LaAcO2Se (I4mm)
functional: ML-hybrid DFT (HSE06)
predicted least direct gap: 3.64 eV

HfNi11P (No. 217)
functional: ML-DFT (r2SCAN)
spin polarisation of current: 38 %

B2Ir2MgZn3 (No. 156)
functional: ML-DFT (r2SCAN)
interband ε2 (5 eV): 9.6

Ag2B5SbIr9C2 (P63mc)
functional: ML-DFT (r2SCAN)
cohesive energy: 6.36 eV/atom

TmAu (111) (Pm-3m) on Sr3P2O8 (01-12) (R-3m)
functional: ML-r²SCAN+rVV10
interface dipole: 1.31 eV

Zn(HF2)2 (Fddd)
functional: ML-hybrid DFT (HSE06)
predicted band gap with spin-orbit coupling: 7.99 eV

AuHf4P2Sb (No. 6)
functional: ML-DFT (r2SCAN)
cohesive energy with spin-orbit coupling: 5.61 eV/atom

FeMn4Si3Ti (No. 139)
functional: ML-DFT (r2SCAN)
reflectance (450 nm): 51.8 %